Machine-learning estimates, not calculations

Formula & Method & Remark & Work of separation [J/m²] \\
\hline
CsAgO (110) [I4/m] with a PdHg (101) [P4/mmm] overlayer & ML-predicted r2SCAN+rVV10 & this method failed a lab check: work of separation & 0.6 \\
ZrC (100) [Fm-3m] with a TiSi (210) [Pnma] overlayer & ML-predicted r2SCAN+rVV10 & - & 2.1 \\
Cmmm Ta5B6(010) on Fd-3m Bi2Ir2O7(100) & ML-predicted r2SCAN+rVV10 & - & 2.5 \\
SiC2N4 (100) [Pn-3m] with a Co2B (110) [I4/mcm] overlayer & ML-predicted r2SCAN+rVV10 & this method failed a lab check: work of separation & 1.2 \\
Sb2Te3 (0001) [R-3m] with an YI3 (0001) [R-3] overlayer & ML-predicted r2SCAN+rVV10 & - & 0.2 \\
SnSb2Te4 (0001) [R-3m] with a Ta (110) [Im-3m] overlayer & ML-predicted r2SCAN+rVV10 & this method failed a lab check: work of separation & 2.7 \\
FeNi3 (100) [Pm-3m] with a ScPt3 (100) [Pm-3m] overlayer & ML-predicted r2SCAN+rVV10 & - & 4.3 \\
LaAlO3 (100) [Pm-3m] with a MgSe (100) [Fm-3m] overlayer & ML-predicted r2SCAN+rVV10 & - & 1 \\
P4/mbm Hf3Ge2(111) on P-3m1 Sm2O2S(01-11) & ML-predicted r2SCAN+rVV10 & this method failed a lab check: work of separation & 1.9 \\
ZrO2 (101) [P4_2/nmc] with a GeS (100) [Pnma] overlayer & ML-predicted r2SCAN+rVV10 & - & 0.5 \\
Ni3Sn4 (20-1) [C2/m] with a PtIn2 (111) [Fm-3m] overlayer & ML-predicted r2SCAN+rVV10 & - & 1.7 \\
AlAs (110) [F-43m] with a Ru (0001) [P6_3/mmc] overlayer & ML-predicted r2SCAN+rVV10 & this method failed a lab check: work of separation & 2.6 \\
Pt2Ge3 (100) [Pnma] with a Ta5B6 (010) [Cmmm] overlayer & ML-predicted r2SCAN+rVV10 & - & 4 \\
Cu2ZnGeS4 (103) [I-42m] with a Cu3Au (111) [Pm-3m] overlayer & ML-predicted r2SCAN+rVV10 & this method failed a lab check: work of separation & 1.3 \\
RbTmO2 (10-14) [R-3m] with a Ni3S2 (21-31) [R32] overlayer & ML-predicted r2SCAN+rVV10 & this method failed a lab check: work of separation & 0.6 \\
P6/mmm LaCu2(10-11) on Pnma PbBr2(001) & ML-predicted r2SCAN+rVV10 & this method failed a lab check: work of separation & 1.1 \\
Pb (110) [Fm-3m] with a TiGe2 (001) [Fddd] overlayer & ML-predicted r2SCAN+rVV10 & - & 1.3 \\
I4/mmm In(001) on Ibam SiSe2(010) & ML-predicted r2SCAN+rVV10 & this method failed a lab check: work of separation & 0.2 \\
TiSb2 (110) [I4/mcm] with a LaGa2 (0001) [P6/mmm] overlayer & ML-predicted r2SCAN+rVV10 & - & 2.1 \\
Pm-3m VIr3(100) on P-6m2 MoP(0001) & ML-predicted r2SCAN+rVV10 & - & 6.6 \\
AsS2 (100) [P2_1] with a ZrPtGe (101) [Pnma] overlayer & ML-predicted r2SCAN+rVV10 & this method failed a lab check: work of separation & 2 \\
WSe2 (0001) [P6_3/mmc] with a RbHoO2 (10-14) [R-3m] overlayer & ML-predicted r2SCAN+rVV10 & - & 0.4 \\
CuS (0001) [P6_3/mmc] with a TaB (010) [Cmcm] overlayer & ML-predicted r2SCAN+rVV10 & - & 4 \\
SrF2 (110) [Fm-3m] with a Rh (110) [Fm-3m] overlayer & ML-predicted r2SCAN+rVV10 & this method failed a lab check: work of separation & 0.7 \\
Ni5Ge3 (110) [C2] with an In (110) [I4/mmm] overlayer & ML-predicted r2SCAN+rVV10 & - & 2.2 \\
CuAu(101) on B-ended VB2(0001) (aluminium diboride structure) & ML-predicted r2SCAN+rVV10 & this method has passed no lab check, and failed one on pairs that react & 2.9 \\
LaInO3 (100) [Pnma] with a Sc2C (10-10) [P-3m1] overlayer & ML-predicted r2SCAN+rVV10 & this method failed a lab check: work of separation & 2.6 \\
NaBr (110) [Fm-3m] with a WC (10-10) [P-6m2] overlayer & ML-predicted r2SCAN+rVV10 & this method failed a lab check: work of separation & 0.4 \\
α-MoB-type MoB (110)/CuAu (101) interface & ML-predicted r2SCAN+rVV10 & this method has passed no lab check, and failed one on pairs that react & 2.8 \\
PdHg (110) [P4/mmm] with a C (0001) [P6_3/mmc] overlayer & ML-predicted r2SCAN+rVV10 & - & 0.4 \\
ZrO2 (−111) (baddeleyite type)/NiAl (110) interface & ML-predicted r2SCAN+rVV10 & this method failed a lab check: a work of adhesion's change between two substrates & 1 \\
C40-type NbSi2 (0001)/Rh (001) interface & ML-predicted r2SCAN+rVV10 & this method has passed no lab check, and failed one on pairs that react & 5.3 \\